In place of calculations or measurements, all entries below give a machine-learned model's estimate of what the named method would yield. Some random noise has been added.

The ML-estimated r2SCAN value of the solute segregation energy (energy with the dopant at its preferred interface site less that with it in the semiconductor) for Zr at an interstitial site at the Si(001) face beneath a layer of Ta2Ni (relaxed from COD 1524530) (remark: an idealized interface) is -2.6 eV.
If ML-estimated HSE06 is used for a pair of adjacent defects in Si (Fd-3m) comprising substitutional Sb on the Si site and the Na_Si substitutional defect (remark: all defects neutral), the resulting defect-pair binding energy is about 1.5 eV.
At the ML-estimated r2SCAN level, the work of adhesion (energy per area to part the interface into relaxed surfaces, leaving the impurity where the energy is lower) for α-MoB-type WB(112) covered first with 1.3e15 atoms/cm² of Mg and then with NiAl(110) (remark: not checked against measurements) is 1.96 J/m².
Question: For the nearest-neighbour configuration of Pt at an interstitial site and the H interstitial in β-Si3N4, what is the binding energy (energy released when two neutral defects form a neutral pair) in ML-estimated HSE06? Answer: 1.9 eV.
Checked the ML-estimated r2SCAN minimum segregation energy (interface minus semiconductor interior, at the most favourable site) for interstitial N at the SiGe(110) face beneath a layer of Tm (remark: an idealized interface) and got -2.9 eV.
With ML-estimated HSE06, the pairwise binding energy for Zn at an interstitial site and Ti on the Ga sublattice on neighbouring sites in GaSb (remark: all defects neutral) is 2.0 eV.
Estimated best-site segregation energy for Zn substituting for Si located at the Si(110)/Ti3Cu4 boundary (remark: an idealized interface) (ML-estimated r2SCAN): -1.9 eV.
The stepwise interstitial binding energy that ML-estimated HSE06 assigns to the vacancy-dopant cluster Sb3V in germanium with an interstitial N atom attached (remark: all defects neutral) is 1.5 eV.
Next is the Fe-on-Ga substitution directly beside the Cl_i defect in GaN (remark: all defects neutral), where ML-estimated HSE06 puts the pair binding energy at 1.40 eV.
ML-estimated r2SCAN relaxed separation energy per unit area for a layer of Mg(0001) on a substrate of calcium hexaboride-type LaB6(111) with 4.2 atoms/nm² of B sandwiched between them (remark: not checked against measurements): about 1.4 J/m².
Within the ML-estimated r2SCAN approximation, the interface segregation energy (lowest-energy interface site minus semiconductor bulk site) for TiN on Si(110) with substitutional Be on the Si site at the interface (remark: an idealized interface) takes the value -1.90 eV.
